Machine-learning estimates, not calculations

crystal; space group; case; method; remark; result
GaP; F-43m; C_P–V_P complex, q = 0, zinc-blende; ML-HSE06; -; activation energy for migration 2.68 eV
4H-SiC; -; single Sb atom replacing C as a nearest neighbour of Se at a site normally held by Si; ML-predicted HSE06; -; E_B (neutral) 0.87 eV
wurtzite GaN; P63mc; nearest-neighbour configuration of Li on the Ga sublattice and Hf substituting for Ga; estimated HSE06; shallow levels aren't counted; thermodynamic charge transition level (0/-1) from the valence band 0.73 eV
2H-WS2; P63/mmc; nearest-neighbour pair of a single Zn atom replacing W and Ge at a site normally held by W; ML-HSE06; shallow levels aren't counted; position of the -2/-3 level above the VBM 1.29 eV
ceria (CeO2); -; complex of a Re atom occupying a Ce site and a vacant O site; estimated HSE06; -; binding energy associated with Re_Ce(+3) + v_O(+2) → Re_Ce–v_O(+5) -0.35 eV
monoclinic HfO2; -; nearest-neighbor pair of yttrium replacing a hafnium atom and substitutional copper on the hafnium sublattice; ML-predicted HSE06; -; binding energy (positive if they attract) (Cu_Hf(0) + Y_Hf(-1) → Cu_Hf–Y_Hf(-1)) 0.7 eV
diamond-cubic germanium; -; Ga substitutional next to a vanadium interstitial; ML-HSE06; -; pairing energy (energy released on pairing) for (Ga_Ge-vanadiumᵢ)× formed from Ga_Ge′ + vanadiumᵢ• 0.52 eV
corundum (Al2O3); -; B_Al-Ga_Al pair; surrogate HSE06; -; reaction energy gain for B_Al(+2) + Ga_Al(0) → B_Al–Ga_Al(+2) 0.12 eV
monoclinic ZrO2; P21/c; single Al atom replacing Zr paired with Sn at a site normally held by Zr at nearest-neighbour distance; ML-predicted HSE06; -; binding energy (positive if they attract) (Al_Zr(-1) + Sn_Zr(-2) → Al_Zr–Sn_Zr(-3)) 0.13 eV
beta-Si3N4; -; Ag at a Si site paired with B on the Si site; ML-estimated HSE06; -; binding energy (positive if they attract) (Ag_Si(-3) + B_Si(-1) → Ag_Si–B_Si(-4)) -1.27 eV
A-type La2O3; -; single Na interstitial as a nearest neighbour of As at a site normally held by O; ML-predicted HSE06; shallow levels aren't counted; +8/+6 level, VBM-referenced 0.86 eV
HfZrO4; Pc; Au migration by the interstitial mechanism, ordered ferroelectric, charge +1; ML-estimated HSE06; -; kinetic barrier to long-range diffusion 1.18 eV